Surrogate-model predictions

According to surrogate r2SCAN+rVV10, Pm-3m CsPbF3(100) on Pnma BaCl2(100) has an ideal work of separation (W_sep) of 0.2 J m-2.
At the surrogate r2SCAN+rVV10 level, rock-salt NaI(100) with a tetragonal Ba2ZrO4(001) overlayer shows an ideal work of separation (W_sep) of 0.3 J m-2.
At the surrogate r2SCAN+rVV10 level, cubic C(100) with a PbFCl-type LaSF(101) overlayer shows an ideal work of separation (W_sep) of 1.6 J m-2.
At the surrogate r2SCAN+rVV10 level, cubic KBr(100) with a cubic CaTe(100) overlayer shows an ideal work of separation (W_sep) of 0.5 J m-2.
According to surrogate r2SCAN+rVV10, rhombohedral SbI3(0001) with a hexagonal LaGa2(0001) overlayer (remark: this method failed a lab check: work of separation) has an ideal work of separation (W_sep) of 2.2 J m-2.
At the surrogate r2SCAN+rVV10 level, P63/mmc WB2(0001) on P63/mmc Zr3Al3C5(0001) shows an ideal work of separation (W_sep) of 3.5 J m-2.
According to surrogate r2SCAN+rVV10, Pd(001) on HfO2(110) (polar orthorhombic hafnia structure) (remark: this method failed a lab check: a work of adhesion's change between two substrates) has a separation work of 1.6 J m-2.
At the surrogate r2SCAN+rVV10 level, trigonal CaMg2As2(10-11) with a TiSi2(001) (Fddd) overlayer (remark: this method failed a lab check: work of separation) shows an ideal work of separation (W_sep) of 1.2 J m-2.
At the surrogate r2SCAN+rVV10 level, cubic RuAl(100) with a trigonal Ti2O(10-10) overlayer shows an ideal work of separation (W_sep) of 6.8 J m-2.
At the surrogate r2SCAN+rVV10 level, Ba(110) on YVO4(100) (zircon type) (remark: this method failed a lab check: a work of adhesion's change between two substrates) shows a separation work of 1.2 J m-2.
According to surrogate r2SCAN+rVV10, hexagonal ZnO(11-20) with a hexagonal Zr(0001) overlayer (remark: this method failed a lab check: work of separation) has an ideal work of separation (W_sep) of 3.3 J m-2.
According to surrogate r2SCAN+rVV10, orthorhombic FeAl6(001) with a fluorite-type NiSi2(111) overlayer has an ideal work of separation (W_sep) of 2.6 J m-2.
At the surrogate r2SCAN+rVV10 level, monazite NdPO4(001) with a tetragonal HgCdTe2(100) [zincblende (110)] overlayer shows an ideal work of separation (W_sep) of 0.4 J m-2.
At the surrogate r2SCAN+rVV10 level, wurtz-kesterite Ag2ZnSiS4(010) with a GaSe(0001) (P63/mmc) overlayer shows an ideal work of separation (W_sep) of 0.3 J m-2.
At the surrogate r2SCAN+rVV10 level, orthorhombic Mo2C(101) with a hexagonal MnBi(10-10) overlayer shows an ideal work of separation (W_sep) of 2.6 J m-2.
According to surrogate r2SCAN+rVV10, tetragonal Ta4N5(001) with a tetragonal Fe2B(001) overlayer has an ideal work of separation (W_sep) of 2.7 J m-2.
At the surrogate r2SCAN+rVV10 level, trigonal CaI2(0001) with an orthorhombic Li2PdO2(001) overlayer shows an ideal work of separation (W_sep) of 0.2 J m-2.
According to surrogate r2SCAN+rVV10, Pa-3 PdSb2(110) on P-3m1 Co2AlSi2(11-20) has an ideal work of separation (W_sep) of 2.4 J m-2.
According to surrogate r2SCAN+rVV10, monoclinic Ir4Si5(001) with a fcc Au(111) overlayer has an ideal work of separation (W_sep) of 2.4 J m-2.
According to surrogate r2SCAN+rVV10, tetragonal Hf2Ge(112) with a cubic Co2MnSi(111) overlayer has an ideal work of separation (W_sep) of 4.1 J m-2.
At the surrogate r2SCAN+rVV10 level, Ta(110) on LiGaO2(010) (β-NaFeO2 type) (remark: this method failed a lab check: a work of adhesion's change between two substrates) shows a separation work of 2.6 J m-2.
At the surrogate r2SCAN+rVV10 level, orthorhombic CaTi2O4(001) with a hexagonal NbSe2(0001) overlayer shows an ideal work of separation (W_sep) of 1.8 J m-2.
According to surrogate r2SCAN+rVV10, orthorhombic SrCO3(001) with a C15 LuIr2(111) overlayer (remark: this method failed a lab check: work of separation) has an ideal work of separation (W_sep) of 1.4 J m-2.
According to surrogate r2SCAN+rVV10, tetragonal AgYTe2(001) with a B27-TiB(001) overlayer (remark: this method failed a lab check: work of separation) has an ideal work of separation (W_sep) of 1.8 J m-2.